Surrogate-model predictions

Task: estimate the ML-predicted r²SCAN+rVV10 result for LiYF₄ (112) covered by Cu (111) (remark: this method failed a lab check: a work of adhesion's change between two substrates).
Answer: work of interfacial separation per unit area 0.44 J m⁻²

Task: estimate the ML-predicted r²SCAN+rVV10 result for Ga₂Se₃ (010) grown on La₂Hf₂O₇ (110).
Answer: interface separation energy 0.78 J m⁻²